All values below are estimates from a machine-learned model of what the named method would give, not calculations or measurements. Some random noise has been added.

For InP (F-43m) with La at a site normally held by In sitting right next to the As_P substitutional defect, the neutral binding energy (referenced to the two isolated neutral defects, positive if pairing is favoured) expected from ML-estimated HSE06 is 0.2 eV.
Note on the Te_O substitutional defect as a nearest neighbour of interstitial Nb in SnO2 (P42/mnm): pair dissociation energy (energy needed to split the neutral pair into isolated neutral defects) with ML-estimated HSE06 is 0.14 eV.
Modelling one Co atom in an interstitial position in the first coordination shell of an interstitial Nb atom in 4H-SiC with ML-estimated HSE06, one finds that the association energy (energy released on pairing, with all species neutral) is 2.42 eV.
Density functional theory with ML-estimated HSE06 puts the neutral-pair binding energy for substitutional As on the N site with W at an interstitial site as its nearest neighbour in bulk hexagonal BN at 0.3 eV.
The predicted neutral binding energy (referenced to the two isolated neutral defects, positive if pairing is favoured) for S on the O sublattice in the first coordination shell of C on the O sublattice in polar orthorhombic HfO2, using ML-estimated HSE06, is 1.40 eV.
For the W-on-Cd substitution and one P atom in place of a host Cd atom in adjacent positions in the zinc-blende CdTe lattice (remark: all defects neutral), the ML-estimated HSE06 defect-defect binding energy is 0.3 eV.
With exchange and correlation described by ML-estimated HSE06, the pair binding strength (energy by which the neutral pair lies below its separate neutral constituents) for Au on the Ce sublattice and a single O vacancy in adjacent positions in the CeO2 lattice is 2.78 eV.
Modelling the Au_i defect immediately neighbouring Ga at a site normally held by Zn in ZnTe with ML-estimated HSE06, one finds that the neutral-pair binding energy (positive when the pair is more stable than its separate neutral parts) is about 1.2 eV.
Result for Pd at an interstitial site and an extra W atom between lattice sites on neighbouring sites in TiO2 (I41/amd), ML-estimated HSE06 level, pair stabilization energy (energy saved by combining two neutral defects into a neutral complex): about 0.52 eV.
Note that the ML-estimated HSE06 binding energy (separated minus paired, all defects neutral) for the B_Hf substitutional defect next to C at an interstitial site in HfO2 (P21/c) is 3.6 eV.
Method: ML-estimated HSE06; property: pair binding energy (energy of the isolated neutral defects minus that of the neutral pair); structure: the Ag_i defect as a nearest neighbour of La at a site normally held by Al in AlN (P63mc); value: 0.5 eV.
If you need the neutral-pair binding energy for the Al vacancy next to the Zn interstitial in rhombohedral LaAlO3, ML-estimated HSE06 gives about 10.1 eV.
Next is InGaZnO4 (P2/m) containing a vacancy on the Ga sublattice and Ca occupying one Ga site as nearest neighbours (remark: all defects neutral), where ML-estimated HSE06 puts the defect-defect binding energy at about -0.6 eV.
For the binding energy (cost of moving the two defects far apart, all species neutral) for a single As atom replacing Si in the first coordination shell of a vacant O site in zircon, ZrSiO4, the ML-estimated HSE06 value is 3.2 eV.
The value we adopt for the ML-estimated HSE06 neutral complex binding energy of W at an interstitial site and a single Cl interstitial side by side in cubic BN is 4.7 eV.
